Machine-learning estimates, not calculations

Crystal; Functional; Remark; Result
hexagonal Hf5Ge3(10-10) on top of cubic potassium chloride (110); ML-predicted r2SCAN+rVV10; this method failed a lab check: work of separation; separation work 0.6 J/m2
zinc tungstate (010)–potassium(110) interface; ML-predicted r2SCAN+rVV10; this method failed a lab check: a work of adhesion's change between two substrates; ideal work of separation (W_sep) 0.8 J/m2
Pm-3m FeRh(100) on Im-3 IrAs3(100); ML-predicted r2SCAN+rVV10; this method failed a lab check: work of separation; separation work 3.4 J/m2
hexagonal tantalum disulfide (0001) on top of fcc silver(100); ML-predicted r2SCAN+rVV10; -; separation work 1.4 J/m2
MAX-phase Ti2GaN(0001) on top of orthorhombic zinc silicon nitride (100); ML-predicted r2SCAN+rVV10; this method failed a lab check: work of separation; separation work 4.1 J/m2
P63/mmc Ti3AlC2(0001) on Fd-3m Ti2C(111); ML-predicted r2SCAN+rVV10; -; separation work 5.3 J/m2
cubic LaPb3(111) on top of hexagonal palladium monotelluride (0001); ML-predicted r2SCAN+rVV10; -; separation work 1.8 J/m2
cubic FeCo(110) on top of trigonal Sb2Te(0001); ML-predicted r2SCAN+rVV10; -; separation work 1.7 J/m2
titanium dioxide (112) (I41/amd) on top of orthorhombic Bi2GeO5(100); ML-predicted r2SCAN+rVV10; -; separation work 1.3 J/m2
Fm-3m Co2FeSi(111) on 4H SiC(10-10); ML-predicted r2SCAN+rVV10; this method failed a lab check: work of separation; separation work 4 J/m2
orthorhombic titanium digermanide (001) on top of tetragonal tin(100); ML-predicted r2SCAN+rVV10; -; separation work 1.4 J/m2
bcc molybdenum(111) on top of indium monoselenide (0001) (P63/mmc); ML-predicted r2SCAN+rVV10; this method failed a lab check: work of separation; separation work 1.7 J/m2
tetragonal strontium tungstate (001) on top of monoclinic lanthanum tantalate (100); ML-predicted r2SCAN+rVV10; -; separation work 0.8 J/m2
cubic LaMg(100) on top of rhombohedral bismuth telluride (0001); ML-predicted r2SCAN+rVV10; this method failed a lab check: work of separation; separation work 2.2 J/m2
tetragonal Ta4N5(100) on top of cubic thallium hexachloroplatinate (100); ML-predicted r2SCAN+rVV10; this method failed a lab check: work of separation; separation work 1.6 J/m2
P63/mmc Zr3Al3C5(0001) on P-421c Pd4Se(100); ML-predicted r2SCAN+rVV10; -; separation work 3.9 J/m2
tetragonal titanium aluminide (001) on top of tetragonal barium calcium tungstate (110); ML-predicted r2SCAN+rVV10; this method failed a lab check: work of separation; separation work 2.6 J/m2
disilicon dinitride oxide (110)–cobalt aluminide (110) interface; ML-predicted r2SCAN+rVV10; this method failed its lab check; ideal work of separation (W_sep) 1.9 J/m2
P-4m2 Ga2AsP(001) [zincblende (100)] on Pnma SrHfO3(010); ML-predicted r2SCAN+rVV10; -; separation work 1.5 J/m2
fcc gold(110) on top of rhombohedral KHoS2(10-11); ML-predicted r2SCAN+rVV10; this method failed a lab check: work of separation; separation work 0.9 J/m2
rhombohedral bismuth(01-12) on top of rhombohedral antimony(0001); ML-predicted r2SCAN+rVV10; -; separation work 0.4 J/m2
CaCu5-type YCo5(11-21) on top of rutile iridium oxide (110); ML-predicted r2SCAN+rVV10; -; separation work 3.4 J/m2
D03 triiron aluminide (100) on top of C15 PrMg2(100); ML-predicted r2SCAN+rVV10; -; separation work 3 J/m2
fcc cobalt(110) on top of orthorhombic V2MoO8(010); ML-predicted r2SCAN+rVV10; this method failed a lab check: work of separation; separation work 2.4 J/m2